Surrogate-model predictions

ML-estimated r²SCAN+rVV10 predicts that an alumina (11-23) (R-3c)/Ca3BN3 (110) (P4/mmm) junction has a W_sep of 1.9 J m-2.
ML-estimated r²SCAN+rVV10 gives I-43m Pd16S7(110) on R-3m RbNdS2(10-14) (remark: this method failed a lab check: work of separation) a W_sep of 1.1 J m-2.
ML-estimated r²SCAN+rVV10 gives a lanthanum tristannide (100) (Pm-3m)/silica (100) (P4_12_12) junction (remark: this method failed a lab check: work of separation) a W_sep of 2.3 J m-2.
ML-estimated r²SCAN+rVV10 predicts that Fd-3m YRh2(110) on Pm-3m Sr3SnO(110) has a W_sep of 2 J m-2.